Machine-learning estimates, not calculations

compound, theory, remark, work of separation [J/m²]
film of rhombohedral Bi (01-12) on hexagonal HfB2 (11-20), ML-r2SCAN+rVV10, -, 1.97
film of cubic MgS (100) on rhombohedral Bi2Se3 (0001), ML-r2SCAN+rVV10, -, 0.31
Cmc21 WP2(010) on P63/mmc Re(10-10), ML-r2SCAN+rVV10, -, 3.25
film of orthorhombic LaRh (111) on monoclinic ZrO2 (11-1), ML-r2SCAN+rVV10, this method failed a lab check: work of separation, 1.29
film of β′-TaRu (111) on orthorhombic ScSi (010), ML-r2SCAN+rVV10, -, 3.72
film of β-Mo2N (001) on hexagonal LaCu2 (10-11), ML-r2SCAN+rVV10, -, 2.49
film of tetragonal TiAl3 (101) on orthorhombic K2Se3 (110), ML-r2SCAN+rVV10, this method failed a lab check: work of separation, 1.81
Fm-3m Co(100) on Pm-3m BaSnO3(110), ML-r2SCAN+rVV10, this method failed a lab check: work of separation, 2
film of fcc Cu (100) on cubic TiN (100), ML-r2SCAN+rVV10, -, 1.76
film of α-Pa (110) on cubic MgPd (110), ML-r2SCAN+rVV10, -, 2.84
film of bcc Nb (110) on cubic Bi4Si3O12 (110), ML-r2SCAN+rVV10, this method failed a lab check: work of separation, 2.72
CaMoO4 (112) (scheelite structure) covered by Ca (111), ML-r2SCAN+rVV10, this method failed a lab check: a work of adhesion's change between two substrates, 1.55
LaInO3 (100) (orthorhombic perovskite structure) covered by Al3Sc (111), ML-r2SCAN+rVV10, this method failed a lab check: a work of adhesion's change between two substrates, 2.03
film of hexagonal MoN (10-11) on L12 NbIr3 (110), ML-r2SCAN+rVV10, -, 4.32
film of orthorhombic YSi (111) on hexagonal BN (0001), ML-r2SCAN+rVV10, this method failed a lab check: work of separation, 0.32
film of cubic Si (110) on cubic MgS (100), ML-r2SCAN+rVV10, -, 0.61
film of cubic Rb2Se (110) on trigonal Si3N4 (10-10), ML-r2SCAN+rVV10, -, 1.93
film of tetragonal TiGa3 (112) on hexagonal NiSb (10-10), ML-r2SCAN+rVV10, -, 1.58
film of rhombohedral LaCuO3 (01-12) on trigonal AgScSe2 (10-14), ML-r2SCAN+rVV10, this method failed a lab check: work of separation, 1.92
Cmcm BaZnOS(011) on Pnnm Bi2O2S(021), ML-r2SCAN+rVV10, -, 1.08
film of hexagonal NiSb (10-11) on bcc Nb (100), ML-r2SCAN+rVV10, -, 3.68
CaSnO3 (001) (orthorhombic perovskite structure) covered by Pt3Sn (111), ML-r2SCAN+rVV10, this method failed a lab check: a work of adhesion's change between two substrates, 1.38
film of marcasite-type CuSe2 (010) on C15 ZrW2 (110), ML-r2SCAN+rVV10, -, 3.76
film of orthorhombic LiB3O5 (100) on cubic GeTe (110), ML-r2SCAN+rVV10, -, 0.54
film of cubic CoAl (111) on scheelite-type SrZnF4 (112), ML-r2SCAN+rVV10, this method failed a lab check: work of separation, 1.57
P42/mnm TaO2(100) on P63/mmc Li3As(10-10), ML-r2SCAN+rVV10, this method failed a lab check: work of separation, 0.6
film of hexagonal Nb2GaC (0001) on tetragonal TiGa3 (101), ML-r2SCAN+rVV10, -, 3.71
film of cubic LuNiSb (110) on rock-salt NaI (100), ML-r2SCAN+rVV10, -, 0.5
film of tetragonal ZrAl3 (001) on orthorhombic Ba3P4 (110), ML-r2SCAN+rVV10, this method failed a lab check: work of separation, 1.15
Na2O (110) (antifluorite structure) covered by Bi (0001), ML-r2SCAN+rVV10, this method failed a lab check: a work of adhesion's change between two substrates, 0.5
Pm-3m HoRh(110) on C2/m MgV2O6(001), ML-r2SCAN+rVV10, this method failed a lab check: work of separation, 2.15
ZrO2 (001) (tetragonal zirconia structure) covered by Zr (0001), ML-r2SCAN+rVV10, this method failed a lab check: a work of adhesion's change between two substrates, 2.63